Properties predicted by machine learning for possibly hypothetical materials (not first-principles results):

Formula	Symmetry	Case	Theory	Remark	Formation energy (E$_{F}$ = E$_{g}$/2) [eV]
Ga3AlO6	R-3	Ge on Al's site, in the growth that favours it most	ML-r2SCAN with HSE06 band edges	further charges may be stable	-0.5
Y$_{4}$SeS$_{5}$	No. 12	selenium self-interstitial, in the growth environment that most promotes this defect	ML-r2SCAN with HSE06 band edges	further charges may be stable	1.3